{"formula": "Mn", "sg": "I-43m", "case": "dilute Ru solute", "xc": "ML-r2SCAN meta-GGA", "heat of solution with respect to the pure elemental solute [eV]": -0.70}